Output of a DFT surrogate for possibly hypothetical materials

With ML-r2SCAN with HSE06's shift, we obtain for Bi–Si–Te–O glass (16.6 at.% Bi, 14.1 at.% Si, 5.4 at.% Te and 63.9 at.% O) (remark: a learned potential made the glass; this method failed a lab check) a predicted optical band gap (Tauc) of 3.9 eV.
With ML-DFT-r2SCAN, we obtain for NbO(AsO₄) [P2₁/c, No. 14] an electron effective mass m* of 1.5 mₑ.
With ML-DFT-r2SCAN, we obtain for Cu₂Au₈Ge [Immm, No. 71] a plasma energy ħω_p of 6.0 eV.
With ML-DFT-r2SCAN, we obtain for amorphous Te79Y21 oxynitride with 23% N (remark: a learned potential made the glass) a formation energy per atom of -1.6 eV/atom.